At the ML-DFT-r2SCAN level, one silver and one silicon atom with their lattice sites swapped in Ag2CaSi2 in I4/mmm (charge: 0) shows a swap energy ΔE_swap for two nearby atoms of 0.93 eV.
According to ML-DFT-r2SCAN, one boron and one iridium atom with their lattice sites swapped in BGa2Ir6 in Fm-3m (charge: 0) has a swap energy ΔE_swap for two nearby atoms of 3.40 eV.
According to ML-DFT-r2SCAN, one selenium and one strontium atom with their lattice sites swapped in Se4Sr5 in C2/m (charge: 0) has a swap energy ΔE_swap for two nearby atoms of 5.77 eV.
At the ML-DFT-r2SCAN level, one palladium and one tin atom with their lattice sites swapped in CaPdSn in P-4m2 (charge: 0) shows a swap energy ΔE_swap for two nearby atoms of 1.38 eV.
At the ML-DFT-r2SCAN level, one magnesium and one molybdenum atom with their lattice sites swapped in As4Mg3Mo in Pmn21 (charge: 0) shows a swap energy ΔE_swap for two nearby atoms of 1.87 eV.
According to ML-DFT-r2SCAN, one tin and one palladium atom with their lattice sites swapped in MnP-type PdSn (charge: 0) has a swap energy ΔE_swap for two nearby atoms of 2.33 eV.
According to ML-DFT-r2SCAN, one bismuth and one silicon atom with their lattice sites swapped in Bi2SiTe4 in R-3m (charge: 0) has a swap energy ΔE_swap for two nearby atoms of -0.07 eV.
At the ML-DFT-r2SCAN level, one silver and one nickel atom with their lattice sites swapped in Ag2Ni2O3 in I41/amd (charge: 0) shows a swap energy ΔE_swap for two nearby atoms of 1.36 eV.
At the ML-DFT-r2SCAN level, one niobium and one ruthenium atom with their lattice sites swapped in Nb5Ru4Si4 in I4/m (charge: 0) shows a swap energy ΔE_swap for two nearby atoms of 0.79 eV.
According to ML-DFT-r2SCAN, one germanium and one iridium atom with their lattice sites swapped in BaGe3Ir in I4mm (charge: 0) has a swap energy ΔE_swap for two nearby atoms of 1.44 eV.
At the ML-DFT-r2SCAN level, one osmium and one silver atom with their lattice sites swapped in Ag3OsS4 in I-42m (charge: 0) shows a swap energy ΔE_swap for two nearby atoms of 2.41 eV.
According to ML-DFT-r2SCAN, Si and Rh on each other's sites in SiRh in Pm-3m (charge: 0) has a swap energy ΔE_swap for two nearby atoms of 1.77 eV.
At the ML-r2SCAN+rVV10 level, one arsenic and one tellurium atom with their lattice sites swapped in As4Te3 in R-3m (charge: 0) shows a swap energy ΔE_swap for two nearby atoms of 0.30 eV.
According to ML-DFT-r2SCAN, W and Nb on each other's sites in Nb2W3Mo6 in C2/m (charge: 0) has a swap energy ΔE_swap for two nearby atoms of -0.18 eV.
At the ML-DFT-r2SCAN level, one yttrium and one manganese atom with their lattice sites swapped in La2Mg2MnOs2Re4Y in P4/mmm (charge: 0) shows a swap energy ΔE_swap for two nearby atoms of 1.54 eV.
According to ML-DFT-r2SCAN, one iridium and one indium atom with their lattice sites swapped in InIrMg in P42/mnm (charge: 0) has a swap energy ΔE_swap for two nearby atoms of 2.32 eV.